Neither calculated nor measured, every value below is a machine-learned model's estimate of what the named method would find. Some random noise has been added.

Next is a complex of one Co atom in an interstitial position and Fe at an interstitial site at nearest-neighbour separation in β-Ga2O3 (remark: all defects neutral), where estimated HSE06 puts the binding energy at 0.66 eV.
Checked the estimated r2SCAN+rVV10 interfacial work of separation for the Ir(001)-on-pseudobrookite-type Ta3N5(011) interface carrying F at 13.4 atoms per nm² (remark: this method failed its lab check) and got 2.30 J/m2.
Evaluating the work of separation after relaxation for the Pd(111)/ZrO2(111) (baddeleyite structure) interface after the addition of 5.1 atoms of B per square nanometre (remark: not checked against measurements) with estimated r2SCAN gives 1.01 J/m2.
Density functional theory with estimated r2SCAN puts the interfacial segregation energy for a substitutional N atom located at the Si(111)/Y5Ge3 (Mn5Si3 type) boundary (remark: an idealized interface) at -3.34 eV.
Density functional theory with estimated HSE06 puts the binding energy for the nearest-neighbour configuration of one Mn atom adsorbed on the sheet and one Cr atom adsorbed on the sheet in monolayer MoSe2 (remark: all defects neutral) at 0.72 eV.
Turning to the Bi(0001)/calcium hexaboride-type LaB6(111) junction incorporating 1.71 ML of Cl (remark: this method has passed no lab check, and failed one on pairs that react), the estimated r2SCAN+rVV10 relaxed separation work amounts to 0.40 J/m2.
In the case of interstitial S at the interface of Si(110) with an overlayer of TiB (remark: an idealized interface), the solute segregation energy (energy with the dopant at its preferred interface site less that with it in the semiconductor) from estimated r2SCAN is about -2.2 eV.
Estimated HSE06 | a cluster of two Te substituted next to a vacancy in Ge (Fd-3m) with the Mo_i defect attached | capture energy (drop in energy on adding one neutral interstitial to the neutral cluster) | 2.2 eV
Estimated r2SCAN best-site segregation energy for an extra Fe atom between lattice sites at the interface of Si(001) with an overlayer of amorphous Sc0.9Hf0.1O1.55 (remark: an idealized interface; a learned potential made the glass): about -0.07 eV.
